Learned estimates of DFT results (not simulated directly)

* rhombohedral Ca4Ga5As (R-3m): ML-r2SCAN bulk modulus B0 48.8 GPa
* triclinic ZnV3O7 (P-1): ML-r²SCAN+U bulk modulus B0 116 GPa